Estimates for ideal, clean interfaces

formula, method, remark, work of separation [J m⁻²]
HfSi₂(010) [Cmcm] covered by Sr₃SnO(100) [Pm3̄m], ML-estimated r2SCAN+rVV10, -, 2.2
CuCrO₂(11̄02) [R3̄m] covered by MgO(100) [Fm3̄m], ML-estimated r2SCAN+rVV10, -, 1.7
SrO₂(001) [I4/mmm] covered by SrSnO₃(010) [Pnma], ML-estimated r2SCAN+rVV10, -, 0.7
baddeleyite-structured HfO₂(001) with a Ca(001) overlayer, ML-estimated r2SCAN+rVV10, this method failed a lab check: a work of adhesion's change between two substrates, 1.8
YGa₂(0001) [P6/mmm] covered by NiSi₂(111) [Fm3̄m], ML-estimated r2SCAN+rVV10, -, 2.8
rutile-structured TiO₂(100) with a Be(0001) overlayer, ML-estimated r2SCAN+rVV10, this method failed a lab check: a work of adhesion's change between two substrates, 1.4
Pm-3m ScPd3(111) on Fm-3m YH2(111), ML-estimated r2SCAN+rVV10, -, 2.3
BAs(110) [F4̄3m] covered by CoAl(110) [Pm3̄m], ML-estimated r2SCAN+rVV10, this method failed a lab check: work of separation, 2.5
NiSi₂(111) [Fm3̄m] covered by TaNi₂(112) [I4/mmm], ML-estimated r2SCAN+rVV10, -, 4.4
ZrIr₃(111) [Pm3̄m] covered by Pt₂B(0001) [P6₃/mmc], ML-estimated r2SCAN+rVV10, -, 4.2
GdScO₃(100) [Pnma] covered by SnO(001) [P4/nmm], ML-estimated r2SCAN+rVV10, -, 0.4
TiW(111) [Fd3̄m] [bcc (111)] covered by SrAg₅(0001) [P6/mmm], ML-estimated r2SCAN+rVV10, -, 2.8
P4/mcc NbTe4(111) on R-3 NaBiO3(0001), ML-estimated r2SCAN+rVV10, this method failed a lab check: work of separation, 0.3
HfW₂(111) [Fd3̄m] covered by TaSi₂(101̄1) [P6₄22], ML-estimated r2SCAN+rVV10, -, 4.8
Im-3m Cs(110) on R-3c LaAlO3(10-14), ML-estimated r2SCAN+rVV10, this method failed a lab check: work of separation, 0.5
Ge₂As₂Te₅(0001) [P3̄m1] covered by PbS(100) [Fm3̄m], ML-estimated r2SCAN+rVV10, -, 0.3
V₃Sb(100) [Pm3̄n] covered by Ta₂Se(001) [P4/nmm], ML-estimated r2SCAN+rVV10, -, 1.7
Ca₂Si(100) [Pnma] covered by Mo₂GaC(101̄2) [P6₃/mmc], ML-estimated r2SCAN+rVV10, this method failed a lab check: work of separation, 1.9
Cmcm YGe(111) on Fm-3m Co2MnGe(100), ML-estimated r2SCAN+rVV10, -, 3.3
Mo(100) [Im3̄m] covered by NiAl(110) [Pm3̄m], ML-estimated r2SCAN+rVV10, -, 3.9
La(0001) [P6₃/mmc] covered by Mo₃B₂(110) [P4/mbm], ML-estimated r2SCAN+rVV10, -, 3.4
SrHg(100) [Pm3̄m] covered by Cu₃Au(100) [Pm3̄m], ML-estimated r2SCAN+rVV10, -, 2.2
NaBr(100) [Fm3̄m] covered by CdGeAs₂(100) [I4̄2d], ML-estimated r2SCAN+rVV10, -, 0.3
R-3m B13C2(0001) on Pnma LaRhO3(110), ML-estimated r2SCAN+rVV10, this method failed a lab check: work of separation, 4.4
C2/m TaSb2(001) on I-42m Cu2HgSiTe4(110), ML-estimated r2SCAN+rVV10, this method failed a lab check: work of separation, 1.5
LaPd₃(110) [Pm3̄m] covered by Nb₆C₅(110) [C2/m], ML-estimated r2SCAN+rVV10, -, 3.3
NbGa₃(001) [I4/mmm] covered by Ir₂Si(010) [Pnma], ML-estimated r2SCAN+rVV10, -, 4.3
IrO₂(101) [P4₂/mnm] covered by Ho(0001) [P6₃/mmc], ML-estimated r2SCAN+rVV10, -, 5.9
P63/mmc MnSb(10-10) on I4/mmm Hf3Te2(001), ML-estimated r2SCAN+rVV10, -, 0.3
Cu₂SiS₃(010) [Cc] covered by LuIr₂(110) [Fd3̄m], ML-estimated r2SCAN+rVV10, this method failed a lab check: work of separation, 2.5
Cmcm Hf3AlN(001) on Fm-3m Mg2Si(110), ML-estimated r2SCAN+rVV10, this method failed a lab check: work of separation, 2.1
NdOCl(001) [P4/nmm] covered by In₆S₇(101) [P2₁/m], ML-estimated r2SCAN+rVV10, -, 0.3